Crystal, Space group, System, Functional, Result
Pd₂Ir₂Cu, No. 166, (0001) slab, an ML model of the study of adsorption in HSE06+D4 (starting from r2SCAN+rVV10's structures), hydrogen adsorption energy E_ads at the HSE06-D4 level -0.49 eV
Tb3Nb8Ni21B12, P4/mcc, (110) surface, ML-RPBE, E_ads(H) from RPBE -0.86 eV
HoNbGe, No. 129, (001) slab, an ML model of the study of adsorption in HSE06 (starting from r2SCAN's structures), O adsorption energy (HSE06) -1.59 eV
Ni₂Zn₃, No. 139, (001) slab, ML-r2SCAN, ΔE_ads(OOH) at the r²SCAN level 3.01 eV
Hf₃GaN, No. 63, (130) slab, ML-r2SCAN, ΔE_ads(CO) at the r²SCAN level -2.83 eV
BaTc₄Ge₂, No. 65, (010) slab, ML-RPBE, E_ads(H) from RPBE 0.02 eV
Ca₃PtAu₂, No. 65, (061) slab, ML-r2SCAN, ΔE_ads(OOH) at the r²SCAN level 1.69 eV
NiFe₂O₄, No. 91, (001) slab, an ML model of the study of adsorption in HSE06+D4 (starting from r2SCAN's structures), hydrogen adsorption energy E_ads at the HSE06-D4 level -1.96 eV